# Learned estimates of DFT results for materials that may not exist (not simulated directly)

Q: What does ML-r2SCANh give for B16HfNa15O32 (P1)?
A: The enthalpy of formation is -2.44 eV per atom.

Q: What does ML-r2SCAN give for Ti3Ru4Zn (P4/mmm)?
A: The enthalpy of formation is -0.64 eV per atom.

Q: What does ML-r2SCAN give for MoTaTe4 (Pbcm)?
A: The enthalpy of formation is -0.38 eV per atom.

Q: What does ML-r2SCAN give for MnPtSb2 (P-3m1)?
A: The enthalpy of formation is -0.42 eV per atom.

Q: What does ML-r2SCAN give for ScAgAu3 (Cm)?
A: The enthalpy of formation is -0.52 eV per atom.

Q: What does ML-r2SCAN give for AlAu10Ca4Ga14Pd3 (P-1)?
A: The enthalpy of formation is -0.52 eV per atom.

Task: estimate the ML-r2SCAN result for Ge3La2PtRh4 (P-4m2).
Answer: enthalpy of formation -0.89 eV per atom

Task: estimate the ML-r2SCAN result for GaN5Sn3 (C2/m).
Answer: enthalpy of formation 0.00 eV per atom